Estimates from a network trained on simulations for real and hypothetical materials

ZrSr2SiO6 in Fm-3m was studied in ML-HSE, where its birefringence δ equals 0.000.

TiSrBi2O6 in R3 was studied in ML-HSE06, of the electrons alone, at long wavelengths, where its birefringence δ equals 0.126.

Within ML-r²SCAN and HSE06, Y3KF10 in Fm-3m is found to have a birefringence δ of 0.003.

Within ML-HSE06, on the structure from r²SCAN+U, of the electrons alone, at long wavelengths, CoNa8O6 in P63cm is found to have a birefringence δ of 0.006.